Within ML-DFT (r2SCAN), Hf5Bi3Mo2C6 (C2/m) is found to have a shear elastic modulus of 46.9 GPa.

Within ML-DFT (r2SCAN), ScHfSi4 (Amm2) is found to have a shear elastic modulus of 89 GPa.